NbPbF6 in P-1, (001) surface, from the bulk band edges / ML-HSE06 hybrid DFT / E$_{vac}$ − E$_{VBM}$: 5.63 eV
SrRu$_2$O$_4$ in P-1, (01-2)-oriented surface, from the bulk band edges / ML-r2SCAN meta-GGA / E$_{vac}$ − E$_{VBM}$: 3.94 eV
PrNb$_3$O$_9$ in P2$_1$/c, (11-2)-oriented surface, from the bulk band edges / ML-HSE06 hybrid DFT (remark: 4f levels left out) / E$_{vac}$ − E$_{VBM}$: 8.00 eV
Na$_3$Mg$_2$AgI$_8$ in Pmn2$_1$, (110)-oriented surface, from the bulk band edges / ML-HSE06 hybrid DFT / E$_{vac}$ − E$_{VBM}$: 6.86 eV
SrAgSeF in P-1, (011)-oriented surface, from the bulk band edges / ML-r2SCAN meta-GGA / E$_{vac}$ − E$_{VBM}$: 4.72 eV
wurtzite-derived Mg$_2$PN$_3$, (130)-oriented surface, from the bulk band edges / ML-r2SCAN meta-GGA / E$_{vac}$ − E$_{VBM}$: 4.74 eV
Ba$_6$O$_4$(BO$_3$)(NO$_3$) in Pmmn, (100)-oriented surface, from the bulk band edges / ML-r2SCAN+rVV10 / E$_{vac}$ − E$_{VBM}$: 3.91 eV
CdBiPSe in R3m, (11-20)-oriented surface, from the bulk band edges / ML-HSE06 hybrid DFT / E$_{vac}$ − E$_{VBM}$: 5.19 eV
Ga$_3$BP$_4$ in P-43m, (210)-oriented surface, from the bulk band edges / ML-HSE06 hybrid DFT / E$_{vac}$ − E$_{VBM}$: 5.39 eV
Co$_2$VO$_3$(PO$_4$) in Cm, (100)-oriented surface, from the bulk band edges / ML-r2SCAN+U / E$_{vac}$ − E$_{VBM}$: 7.39 eV
HgW$_2$Se$_2$S$_2$ in P6$_3$/mmc, (30-31)-oriented surface, from the bulk band edges / ML-HSE06 hybrid DFT / E$_{vac}$ − E$_{VBM}$: 5.26 eV
LaBi$_6$SbS$_{12}$ in P2$_1$/m, (001)-oriented surface, from the bulk band edges / ML-HSE06 hybrid DFT / E$_{vac}$ − E$_{VBM}$: 5.99 eV
InSiS in R3m, (11-23)-oriented surface, from the bulk band edges / ML-r2SCAN meta-GGA / E$_{vac}$ − E$_{VBM}$: 5.30 eV
barium metasilicate in P-1, (001)-oriented surface, from the bulk band edges / ML-r2SCAN meta-GGA / E$_{vac}$ − E$_{VBM}$: 5.43 eV
SbCuPtSe$_3$ in P2$_1$2$_1$2$_1$, (010)-oriented surface, from the bulk band edges / ML-HSE06 hybrid DFT / E$_{vac}$ − E$_{VBM}$: 5.52 eV
Ag2MnSnSe4 in I-42m, (103) surface, from the bulk band edges / ML-HSE06 hybrid DFT / E$_{vac}$ − E$_{VBM}$: 6.03 eV
Na2YbCdSb2 in Pmc21, (110) surface, from the bulk band edges / ML-HSE06 hybrid DFT / E$_{vac}$ − E$_{VBM}$: 3.25 eV
MnPd$_2$F$_6$ in P2$_1$/c, (10-1)-oriented surface, from the bulk band edges / ML-r2SCAN+U / E$_{vac}$ − E$_{VBM}$: 6.90 eV
CsTmGeS4 in P212121, (001) surface, from the bulk band edges / ML-HSE06 hybrid DFT (remark: 4f levels left out) / E$_{vac}$ − E$_{VBM}$: 4.32 eV
Mg$_3$Hf$_2$TiN$_6$ in C2/m, (100)-oriented surface, from the bulk band edges / ML-r2SCAN meta-GGA / E$_{vac}$ − E$_{VBM}$: 4.23 eV
P$_2$O$_2$Se in C2/c, (100)-oriented surface, from the bulk band edges / ML-HSE06 hybrid DFT / E$_{vac}$ − E$_{VBM}$: 5.95 eV
BaSr$_3$Li$_8$S$_8$ in I-4m2, (100)-oriented surface, from the bulk band edges / ML-HSE06 hybrid DFT / E$_{vac}$ − E$_{VBM}$: 5.42 eV
olivine Mn$_2$GeS$_4$, (001)-oriented surface, from the bulk band edges / ML-HSE06 hybrid DFT / E$_{vac}$ − E$_{VBM}$: 6.19 eV
KBr$_2$ in Pnna, (001)-oriented surface, from the bulk band edges / ML-HSE06 hybrid DFT / E$_{vac}$ − E$_{VBM}$: 6.67 eV